Predictions of a model fitted to DFT for possibly hypothetical materials (not calculations):

With ML-DFT-HSE06, we obtain for V4Ga4Ge3Ru8 (No. 4) a predicted band gap of 0.09 eV.
With ML-DFT-HSE06, we obtain for NaGaSi2SeS (No. 164) a predicted band gap of 1.48 eV.
Calculations on Na3Tl2I5 (No. 166) with ML-DFT-HSE06 yield a predicted band gap of 3.44 eV.
With ML-DFT-HSE06, we obtain for Tl2CeCu2Se4 (No. 12) a predicted band gap of 1.16 eV.
With ML-DFT-HSE06, we obtain for BaMn3ScGaTe7 (No. 186) a predicted band gap of 1.15 eV.
Calculations on Nd3B2MoO10 (No. 1) with ML-DFT-HSE06 (remark: 4f levels left out) yield a predicted band gap of 2.17 eV.
Calculations on Li2SrCr2Se5 (No. 11) with ML-DFT-HSE06 yield a predicted band gap of 1.32 eV.
With ML-DFT-HSE06, we obtain for NaHf2(PO4)3 (No. 167) a predicted band gap of 7.05 eV.
With ML-DFT-HSE06, we obtain for Y2TeSe2 (No. 62) a predicted band gap of 0.70 eV.
Calculations on Cu8Mo5Se26 (Ama2) with ML-DFT-HSE06 yield a predicted band gap of 1.02 eV.
With ML-DFT-HSE06, we obtain for Li6ZnGaPb2F19 (No. 1) a predicted band gap of 4.44 eV.
Calculations on ZrGeF6 (Cmme) with ML-DFT-HSE06 yield a predicted band gap of 5.74 eV.
With ML-DD-RSH-CAM with spin-orbit coupling, we obtain for Ba5Te9P5S6 (No. 1) a predicted band gap of 1.46 eV.
With ML-DFT-HSE06, we obtain for Si5Se2S8 (No. 62) a predicted band gap of 3.46 eV.
Calculations on Ba2CaWO6 (R-3) with ML-DFT-HSE06 yield a predicted band gap of 4.37 eV.
With ML-DFT-HSE06, we obtain for Ho2In2Ag2Te7Se (No. 2) (remark: 4f levels left out) a predicted band gap of 0.52 eV.
Calculations on ScIn(CO3)2 (R-3) with ML-DFT-HSE06 yield a predicted band gap of 4.71 eV.
Calculations on CsRbZn8As6 (No. 123) with ML-G0W0 with spin-orbit coupling yield a predicted band gap of 0.67 eV.
Calculations on Ba2NpSnS6 (No. 14) with ML-DFT-HSE06 yield a predicted band gap of 1.65 eV.
With ML-DFT-HSE06, we obtain for GdWO4I (No. 12) a predicted band gap of 2.47 eV.
Calculations on CdZn2S3 (Cmc21) with ML-DFT-HSE06 yield a predicted band gap of 2.92 eV.
Calculations on Na2ZnSiTe4 (No. 82) with ML-DD-RSH-CAM with spin-orbit coupling yield a predicted band gap of 2.73 eV.
Calculations on Eu3Fe3O8 (No. 12) with ML-DFT-HSE06 yield a predicted band gap of 0.04 eV.
With ML-DFT-HSE06, we obtain for Sr3Ca2TaO9 (No. 164) a predicted band gap of 0.00 eV.
With ML-DFT-HSE06, we obtain for Ag2CaCdF6 (P21/c) a predicted band gap of 3.79 eV.
Calculations on AgPdNbO4 (C2) with ML-DFT-HSE06 yield a predicted band gap of 2.02 eV.
With ML-DFT-HSE06, we obtain for Ir3Pt (No. 25) a predicted band gap of 0.00 eV.
With ML-DFT-HSE06, we obtain for Cu13CrSi3S16 (P-43n) a predicted band gap of 0.00 eV.
With ML-DFT-HSE06, we obtain for MgCrV(PO4)2F2 (No. 1) a predicted band gap of 3.13 eV.
With ML-DFT-HSE06, we obtain for Mg3Al2F12 (No. 113) a predicted band gap of 9.55 eV.
With ML-DFT-HSE06, we obtain for KSnO(PO4) (Cm) a predicted band gap of 4.95 eV.
Calculations on Mg14CoMnO16 (P4/mmm) with ML-DFT-HSE06 yield a predicted band gap of 3.70 eV.